| formula | theory | remark | result |
|---|---|---|---|
| GaAs₁₋ₓPₓ (x = 0.125)/Ge heterojunction, (001) orientation, at the in-plane lattice constant of GaAs | ML-HSE06 + spin-orbit coupling | this method failed a lab check | valence band offset Ev(GaAs₀.₈₇₅P₀.₁₂₅) − Ev(Ge) -0.61 eV |
| GaAs/InₓAl₁₋ₓP (x = 0.1875) heterojunction, (001) orientation, at the in-plane lattice constant of In₀.₁₂₅Ga₀.₈₇₅As | ML-HSE06 + spin-orbit coupling | this method failed a lab check | valence band offset Ev(GaAs) − Ev(In₀.₁₈₇₅Al₀.₈₁₂₅P) 0.81 eV |
| ZnSe₁₋ₓTeₓ (x = 0.3125)/AlₓGa₁₋ₓAs (x = 0.3125) heterojunction, (110) orientation, at the in-plane lattice constant of Al₀.₈₇₅Ga₀.₁₂₅As | ML-HSE06 + spin-orbit coupling | this method failed a lab check | valence band offset Ev(ZnSe₀.₆₈₇₅Te₀.₃₁₂₅) − Ev(Al₀.₃₁₂₅Ga₀.₆₈₇₅As) -0.25 eV |
| GaSb/In₀.₆₈₇₅Al₀.₃₁₂₅As₀.₇₅Sb₀.₂₅ heterojunction, (001) orientation, at the in-plane lattice constant of InP | ML-HSE06 + spin-orbit coupling | this method failed a lab check | valence band offset Ev(GaSb) − Ev(In₀.₆₈₇₅Al₀.₃₁₂₅As₀.₇₅Sb₀.₂₅) 0.61 eV |
| Al₀.₁₂₅Ga₀.₈₇₅As₀.₅₆₂₅Sb₀.₄₃₇₅/Ga₀.₈₁₂₅Al₀.₁₈₇₅As₀.₃₇₅Sb₀.₆₂₅ heterojunction, (001) orientation, at the in-plane lattice constant of Hg₀.₆₂₅Mg₀.₃₇₅Se | ML-HSE06 + spin-orbit coupling | this method failed a lab check | valence band offset Ev(Al₀.₁₂₅Ga₀.₈₇₅As₀.₅₆₂₅Sb₀.₄₃₇₅) − Ev(Ga₀.₈₁₂₅Al₀.₁₈₇₅As₀.₃₇₅Sb₀.₆₂₅) -0.02 eV |
| In0.8125Ga0.1875As/Al0.8125Ga0.1875As0.6875Sb0.3125 on GaAs(001) | ML-HSE06 + spin-orbit coupling | this method failed a lab check | valence band offset Ev(In₀.₈₁₂₅Ga₀.₁₈₇₅As) − Ev(Al₀.₈₁₂₅Ga₀.₁₈₇₅As₀.₆₈₇₅Sb₀.₃₁₂₅) 0.15 eV |
| In0.375Al0.625Sb/Al0.875Ga0.125Sb on GaSb(001) | ML-HSE06 + spin-orbit coupling | this method failed a lab check | valence band offset Ev(In₀.₃₇₅Al₀.₆₂₅Sb) − Ev(Al₀.₈₇₅Ga₀.₁₂₅Sb) 0.23 eV |
| AlAs₁₋ₓSbₓ (x = 0.875)/Zn₀.₁₂₅Mg₀.₈₇₅S₀.₃₇₅Te₀.₆₂₅ heterojunction, (001) orientation, at the in-plane lattice constant of In₀.₈₇₅Al₀.₁₂₅As | ML-HSE06 + spin-orbit coupling | this method failed a lab check | valence band offset Ev(AlAs₀.₁₂₅Sb₀.₈₇₅) − Ev(Zn₀.₁₂₅Mg₀.₈₇₅S₀.₃₇₅Te₀.₆₂₅) 1.20 eV |
| AlAs0.4375P0.0625Sb0.5/Hg0.0625Mg0.1875Cd0.75S on InP(001) | ML-HSE06 + spin-orbit coupling | this method failed a lab check | valence band offset Ev(AlAs₀.₄₃₇₅P₀.₀₆₂₅Sb₀.₅) − Ev(Hg₀.₀₆₂₅Mg₀.₁₈₇₅Cd₀.₇₅S) 1.55 eV |
| InₓGa₁₋ₓAs (x = 0.9375)/AlₓGa₁₋ₓSb (x = 0.6875) heterojunction, (001) orientation, at the in-plane lattice constant of AlSb | ML-HSE06 + spin-orbit coupling | this method failed a lab check | valence band offset Ev(In₀.₉₃₇₅Ga₀.₀₆₂₅As) − Ev(Al₀.₆₈₇₅Ga₀.₃₁₂₅Sb) -0.21 eV |
| HgₓCd₁₋ₓTe (x = 0.3125)/CdₓMg₁₋ₓTe (x = 0.6875) heterojunction, (001) orientation, at the in-plane lattice constant of CdTe | ML-HSE06 + spin-orbit coupling | this method failed a lab check | valence band offset Ev(Hg₀.₃₁₂₅Cd₀.₆₈₇₅Te) − Ev(Cd₀.₆₈₇₅Mg₀.₃₁₂₅Te) 0.36 eV |
| AlₓGa₁₋ₓP (x = 0.5625)/Al₀.₃₇₅Ga₀.₆₂₅As₀.₀₆₂₅P₀.₉₃₇₅ heterojunction, (001) orientation, at the in-plane lattice constant of GaP | ML-HSE06 + spin-orbit coupling | this method failed a lab check | valence band offset Ev(Al₀.₅₆₂₅Ga₀.₄₃₇₅P) − Ev(Al₀.₃₇₅Ga₀.₆₂₅As₀.₀₆₂₅P₀.₉₃₇₅) -0.17 eV |
| GaAs₁₋ₓSbₓ (x = 0.5)/ZnSe heterojunction, (001) orientation, at the in-plane lattice constant of GaAs | ML-HSE06 + spin-orbit coupling | this method failed a lab check | valence band offset Ev(GaAs₀.₅Sb₀.₅) − Ev(ZnSe) 1.57 eV |
| In0.8125Ga0.1875As0.875Sb0.125/Al0.1875Ga0.8125P0.875Sb0.125 on GaP(001) | ML-HSE06 + spin-orbit coupling | this method failed a lab check | valence band offset Ev(In₀.₈₁₂₅Ga₀.₁₈₇₅As₀.₈₇₅Sb₀.₁₂₅) − Ev(Al₀.₁₈₇₅Ga₀.₈₁₂₅P₀.₈₇₅Sb₀.₁₂₅) 0.85 eV |
| In0.4375Ga0.5625As0.625P0.375/Al0.9375Ga0.0625P on GaAs(110) | ML-HSE06 + spin-orbit coupling | this method failed a lab check | valence band offset Ev(In₀.₄₃₇₅Ga₀.₅₆₂₅As₀.₆₂₅P₀.₃₇₅) − Ev(Al₀.₉₃₇₅Ga₀.₀₆₂₅P) 0.86 eV |
| GaAs0.25Sb0.75/In0.9375Ga0.0625As on InP(001) | ML-HSE06 + spin-orbit coupling | this method failed a lab check | valence band offset Ev(GaAs₀.₂₅Sb₀.₇₅) − Ev(In₀.₉₃₇₅Ga₀.₀₆₂₅As) 0.50 eV |
| InₓGa₁₋ₓP (x = 0.5)/InₓGa₁₋ₓP (x = 0.5625) heterojunction, (001) orientation, at the in-plane lattice constant of GaAs | ML-HSE06 + spin-orbit coupling | this method failed a lab check | valence band offset Ev(In₀.₅Ga₀.₅P) − Ev(In₀.₅₆₂₅Ga₀.₄₃₇₅P) -0.02 eV |
| AlP₁₋ₓSbₓ (x = 0.1875)/InP heterojunction, (001) orientation, at the in-plane lattice constant of Si₀.₅Ge₀.₅ | ML-HSE06 + spin-orbit coupling | this method failed a lab check | valence band offset Ev(AlP₀.₈₁₂₅Sb₀.₁₈₇₅) − Ev(InP) -0.17 eV |
| AlₓGa₁₋ₓAs (x = 0.125)/InₓAl₁₋ₓSb (x = 0.3125) heterojunction, (001) orientation, at the in-plane lattice constant of InP | ML-HSE06 + spin-orbit coupling | this method failed a lab check | valence band offset Ev(Al₀.₁₂₅Ga₀.₈₇₅As) − Ev(In₀.₃₁₂₅Al₀.₆₈₇₅Sb) -0.56 eV |
| GaSb/ZnₓMg₁₋ₓTe (x = 0.5) heterojunction, (001) orientation, at the in-plane lattice constant of GaSb | ML-HSE06 + spin-orbit coupling | this method failed a lab check | valence band offset Ev(GaSb) − Ev(Zn₀.₅Mg₀.₅Te) 1.08 eV |
| GaSb/InSb heterojunction, (001) orientation, at the in-plane lattice constant of GaSb | ML-HSE06 + spin-orbit coupling | this method failed a lab check | valence band offset Ev(GaSb) − Ev(InSb) -0.31 eV |
| In₀.₉₃₇₅Al₀.₀₆₂₅As₀.₈₁₂₅Sb₀.₁₈₇₅/In₀.₁₈₇₅Al₀.₈₁₂₅As₀.₂₅Sb₀.₇₅ heterojunction, (001) orientation, at the in-plane lattice constant of In₀.₁₂₅Al₀.₈₇₅Sb | ML-HSE06 + spin-orbit coupling | this method failed a lab check | valence band offset Ev(In₀.₉₃₇₅Al₀.₀₆₂₅As₀.₈₁₂₅Sb₀.₁₈₇₅) − Ev(In₀.₁₈₇₅Al₀.₈₁₂₅As₀.₂₅Sb₀.₇₅) -0.02 eV |
| In₀.₂₅Ga₀.₇₅As₀.₇₅Sb₀.₂₅/InAs heterojunction, (001) orientation, at the in-plane lattice constant of Al₀.₆₈₇₅Ga₀.₃₁₂₅Sb | ML-HSE06 + spin-orbit coupling | this method failed a lab check | valence band offset Ev(In₀.₂₅Ga₀.₇₅As₀.₇₅Sb₀.₂₅) − Ev(InAs) 0.38 eV |
| ZnₓMg₁₋ₓS (x = 0.25)/Ge₁₋ₓSnₓ (x = 0.125) heterojunction, (110) orientation, at the in-plane lattice constant of ZnS₀.₈₁₂₅Se₀.₁₈₇₅ | ML-HSE06 + spin-orbit coupling | this method failed a lab check | valence band offset Ev(Zn₀.₂₅Mg₀.₇₅S) − Ev(Ge₀.₈₇₅Sn₀.₁₂₅) -2.49 eV |
| AlSb/Al₀.₇₅Ga₀.₂₅As₀.₉₃₇₅Sb₀.₀₆₂₅ heterojunction, (001) orientation, at the in-plane lattice constant of GaAs | ML-HSE06 + spin-orbit coupling | this method failed a lab check | valence band offset Ev(AlSb) − Ev(Al₀.₇₅Ga₀.₂₅As₀.₉₃₇₅Sb₀.₀₆₂₅) 1.01 eV |
| In0.0625Al0.25Ga0.6875N/In0.25Al0.75N on GaN(0001) | ML-HSE06 + spin-orbit coupling | this method failed a lab check | valence band offset Ev(In₀.₀₆₂₅Al₀.₂₅Ga₀.₆₈₇₅N) − Ev(In₀.₂₅Al₀.₇₅N) 0.05 eV |
| InₓGa₁₋ₓSb (x = 0.3125)/InₓAl₁₋ₓP (x = 0.125) heterojunction, (001) orientation, at the in-plane lattice constant of GaSb | ML-HSE06 + spin-orbit coupling | this method failed a lab check | valence band offset Ev(In₀.₃₁₂₅Ga₀.₆₈₇₅Sb) − Ev(In₀.₁₂₅Al₀.₈₇₅P) 1.07 eV |
| In₀.₃₇₅Al₀.₃₇₅Ga₀.₂₅As₀.₆₂₅P₀.₃₇₅/In₀.₅Al₀.₄₃₇₅Ga₀.₀₆₂₅As heterojunction, (001) orientation, at the in-plane lattice constant of AlAs | ML-HSE06 + spin-orbit coupling | this method failed a lab check | valence band offset Ev(In₀.₃₇₅Al₀.₃₇₅Ga₀.₂₅As₀.₆₂₅P₀.₃₇₅) − Ev(In₀.₅Al₀.₄₃₇₅Ga₀.₀₆₂₅As) -0.20 eV |
| ZnS0.3125Se0.5625Te0.125/In0.5625Ga0.4375P on GaAs(001) | ML-HSE06 + spin-orbit coupling | this method failed a lab check | valence band offset Ev(ZnS₀.₃₁₂₅Se₀.₅₆₂₅Te₀.₁₂₅) − Ev(In₀.₅₆₂₅Ga₀.₄₃₇₅P) -0.26 eV |
| InₓGa₁₋ₓP (x = 0.25)/AlₓGa₁₋ₓAs (x = 0.6875) heterojunction, (110) orientation, at the in-plane lattice constant of GaAs | ML-HSE06 + spin-orbit coupling | this method failed a lab check | valence band offset Ev(In₀.₂₅Ga₀.₇₅P) − Ev(Al₀.₆₈₇₅Ga₀.₃₁₂₅As) -0.03 eV |
| Ge/InₓAl₁₋ₓP (x = 0.125) heterojunction, (110) orientation, at the in-plane lattice constant of GaAs | ML-HSE06 + spin-orbit coupling | this method failed a lab check | valence band offset Ev(Ge) − Ev(In₀.₁₂₅Al₀.₈₇₅P) 1.52 eV |
| Al₀.₈₇₅Ga₀.₁₂₅P₀.₈₁₂₅Sb₀.₁₈₇₅/AlₓGa₁₋ₓP (x = 0.5625) heterojunction, (001) orientation, at the in-plane lattice constant of AlAs₀.₄₃₇₅P₀.₅₆₂₅ | ML-HSE06 + spin-orbit coupling | this method failed a lab check | valence band offset Ev(Al₀.₈₇₅Ga₀.₁₂₅P₀.₈₁₂₅Sb₀.₁₈₇₅) − Ev(Al₀.₅₆₂₅Ga₀.₄₃₇₅P) 0.36 eV |